Machine-learning estimates, not calculations

Task: estimate the ML-HSE result for Ga on O's site next to interstitial Li in bixbyite In2O3 in Ia-3 (remark: shallow levels aren't counted).
Answer: transition level ε(4+/2+) measured down from the CBM 1.02 eV

Q: What does estimated HSE give for Mn on Al's site next to P on O's site in θ-Al2O3 in C2/m (remark: shallow levels aren't counted)?
A: The transition level ε(3+/2+) measured down from the CBM is 5.15 eV.

Task: estimate the ML-estimated HSE result for the chromium–nitrogen complex (Cr_Ge–N_Ge) in Ge (germanium) (remark: shallow levels aren't counted).
Answer: transition level ε(0/−) measured down from the CBM 0.39 eV

Task: estimate the ML-predicted HSE result for the gallium self-interstitial next to a vanadium interstitial in β-gallium sesquioxide in C2/m (remark: shallow levels aren't counted).
Answer: transition level ε(6+/5+) measured down from the CBM 2.86 eV

Q: What does ML-estimated HSE give for the tungsten–chromium complex (W_Hf–Cr_i) in ferroelectric orthorhombic hafnium(IV) oxide (remark: shallow levels aren't counted)?
A: The transition level ε(4+/3+) measured down from the CBM is 3.5 eV.

Q: What does ML-predicted HSE give for the beryllium–molybdenum complex (Be_Hf–Mo_Si) in zircon-type hafnium(IV) silicate (remark: shallow levels aren't counted)?
A: The transition level ε(3−/4−) measured down from the CBM is 0.13 eV.

Q: What does estimated HSE give for the nitrogen–niobium complex (N_O–Nb_Zn) in monoclinic InGaZnO4 (indium gallium zinc oxide) in P2/m (an ordered alloy) (remark: shallow levels aren't counted)?
A: The transition level ε(7+/2+) measured down from the CBM is 2.61 eV.

Task: estimate the ML-HSE result for the indium–nitrogen complex (In_Mg–N_O) in MgO (magnesium monoxide) (remark: shallow levels aren't counted).
Answer: transition level ε(2+/+) measured down from the CBM 6.18 eV